Estimated by a model fitted to DFT

According to ML-estimated hybrid DFT (HSE06), Fe on the Si site paired with Mg on the Si site (Fe_Si–Mg_Si) in sinoite (Si2N2O) (remark: shallow levels aren't counted) has a trap depth Ec − Et (−/2−) of 4.48 eV.
According to ML-DFT (r2SCAN), Be migration by the interstitial mechanism in LaAlO3 (R-3c) (rhombohedral, charge +2) has a migration barrier of 1.43 eV.
At the ML-predicted hybrid DFT (HSE06) level, Se on the N site paired with Te on the N site (Se_N–Te_N) in wurtzite GaN shows a binding energy Eb (neutral pair from neutral constituents, energy released on pairing) of -0.36 eV.
According to ML-predicted hybrid DFT (HSE06), the O vacancy paired with C at an interstitial site (V_O–C_i) in alpha-Al2O3 (R-3c) (remark: shallow levels aren't counted) has a trap level Et − Ev (2+/+) of 3.13 eV.
At the ML-predicted hybrid DFT (HSE06) level, Ba on the In site paired with Ca on the Zn site (Ba_In–Ca_Zn) in monoclinic InGaZnO4 (P2/m) (chemically ordered alloy) (remark: shallow levels aren't counted) shows a trap level Et − Ev (0/−) of 0.81 eV.
At the surrogate hybrid DFT (HSE06) level, Be on Si's site next to Sn on Si's site in beta-Si3N4 (P63/m) (remark: shallow levels aren't counted) shows a trap level Et − Ev (2−/4−) of 5.03 eV.
At the surrogate hybrid DFT (HSE06) level, Si on the B site paired with Y on the B site (Si_B–Y_B) in h-BN (P63/mmc) (remark: shallow levels aren't counted) shows a trap level Et − Ev (2+/+) of 0.21 eV.
According to ML-estimated hybrid DFT (HSE06), Ag on the Si site paired with Ga on the Si site (Ag_Si–Ga_Si) in zinc-blende SiGe (chemically ordered alloy) (remark: shallow levels aren't counted) has a trap level Et − Ev (−/2−) of 0.68 eV.
At the ML-predicted hybrid DFT (HSE06) level, Be on the Zn site paired with Li on the Zn site (Be_Zn–Li_Zn) in wurtzite ZnO (P63mc) shows a binding energy Eb (Be_Zn[0] + Li_Zn[0] -> (Be_Zn-Li_Zn)[0], energy released on pairing) of 0.52 eV.
At the estimated hybrid DFT (HSE06) level, K on the Zr site paired with F at an interstitial site (K_Zr–F_i) in monoclinic HfZrO4 (Pc) (chemically ordered alloy) shows a binding energy Eb (K_Zr[0] + F_i[0] -> (K_Zr-F_i)[0], energy released on pairing) of 1.64 eV.
At the ML-estimated hybrid DFT (HSE06) level, Ca on the Si site paired with the Si vacancy (Ca_Si–V_Si) in alpha-quartz SiO2 (P3221) shows a binding energy Eb (neutral pair from neutral constituents, energy released on pairing) of 4.19 eV.
According to surrogate hybrid DFT (HSE06), Mn on the Ga site paired with Zn on the Ga site (Mn_Ga–Zn_Ga) in beta-Ga2O3 has a binding energy Eb (Mn_Ga[+] + Zn_Ga[−] -> (Mn_Ga-Zn_Ga)[0], energy released on pairing) of 0.57 eV.
According to ML-predicted hybrid DFT (HSE06), Sc on the Si site paired with O at an interstitial site (Sc_Si–O_i) in 4H-SiC has a binding energy Eb (neutral pair from neutral constituents, energy released on pairing) of 1.33 eV.
According to surrogate DFT (r2SCAN), O-vacancy-assisted migration of O-site S in zircon-type ZrSiO4 (I41/amd) (q=0) has a migration barrier of 3.97 eV.
At the ML-estimated hybrid DFT (HSE06) level, P on N's site next to Zr on Al's site in wurtzite AlN (P63mc) (remark: shallow levels aren't counted) shows a trap depth Ec − Et (+/0) of 1.26 eV.
At the ML-estimated hybrid DFT (HSE06) level, Be on the Sn site paired with In on the Sn site (Be_Sn–In_Sn) in rutile SnO2 (remark: shallow levels aren't counted) shows a trap depth Ec − Et (2−/3−) of 0.78 eV.
At the ML-predicted DFT (r2SCAN) level, migration of the vanadium interstitial in zinc-blende GaSb (F-43m) (q=+2) shows a migration barrier of 1.17 eV.
At the ML-estimated hybrid DFT (HSE06) level, B on the Hf site paired with Na on the Hf site (B_Hf–Na_Hf) in ferroelectric orthorhombic HfO2 (remark: shallow levels aren't counted) shows a trap level Et − Ev (0/−) of 1.1 eV.
According to ML-predicted hybrid DFT (HSE06), Se on the O site paired with Si on the Ge site (Se_O–Si_Ge) in hexagonal GeO2 has a binding energy Eb (neutral pair from neutral constituents, energy released on pairing) of -0.29 eV.
According to surrogate DFT (r2SCAN), migration of the He interstitial in fcc Ag (Fm-3m) has a migration barrier of 0.14 eV.
At the ML-predicted hybrid DFT (HSE06) level, Ge-vacancy-assisted migration of Ge-site Ga in diamond-cubic Ge (Fd-3m) (q=-1) shows a migration barrier of 1.08 eV.
At the ML-predicted hybrid DFT (HSE06) level, B on the Zr site paired with Zn on the Zr site (B_Zr–Zn_Zr) in monoclinic ZrO2 (remark: shallow levels aren't counted) shows a trap level Et − Ev (−/3−) of 1.7 eV.
At the ML-estimated hybrid DFT (HSE06) level, F on the As site paired with Li on the In site (F_As–Li_In) in CuAu-I ordered InGaAs2 (P-4m2) (chemically ordered alloy) shows a binding energy Eb (neutral pair from neutral constituents, energy released on pairing) of 2.73 eV.
According to surrogate hybrid DFT (HSE06), Nb on the Mo site paired with Ta on the Mo site (Nb_Mo–Ta_Mo) in molybdenite (MoS2) (P63/mmc) (remark: shallow levels aren't counted) has a trap level Et − Ev (−/2−) of 0.36 eV.